Values estimated by a neural network

| Crystal | Space group | Theory | Formation enthalpy [eV atom⁻¹] |
|---|---|---|---|
| Cs2NiAs2 | Cmcm | ML-r2SCAN+rVV10 | -0.54 |
| Pt7SnP2 | I4/mmm | ML-r²SCAN | -0.42 |